# Surrogate-model predictions for possibly hypothetical materials (not first-principles results)

Co4AlAs2 (I4/mcm, No. 140), (110) surface by ML-r²SCAN => surface energy 0.9 J/m²
AlNbO4 (C2/m, No. 12) by ML-r²SCAN => electronic permittivity 3.9
SiAs (Fd-3m) by ML-r²SCAN => shear modulus 22 GPa
cubic ZnS (110) grown on cubic SrO (100) by ML-r²SCAN+rVV10 (remark: this method failed a lab check) => work of separation 0.6 J/m²
cubic BeSe (110)/tetragonal Cu2ZnGeS4 (110) heterostructure, fit 2 by ML-r²SCAN+rVV10 with HSE06 band edges => valence offset (film less substrate) -0.2 eV
amorphous C65Si11H12Fe12 at 2.382 g/cm³ by ML-r²SCAN+rVV10 (remark: a learned potential made the glass) => formation energy 0.4 eV/atom
La3TaO7 (C2221, No. 20) by ML-r²SCAN => static dielectric constant 28
cubic TlBr (110) grown on CsCl-type HoHg (100) by ML-r²SCAN+rVV10 (remark: this method failed a lab check) => work of separation 1.9 J/m²